Estimates, from a fitted model

As discussed, the ML-estimated volume per atom V₀ of Np2 Si4 Ti3 is 18.45 Å³.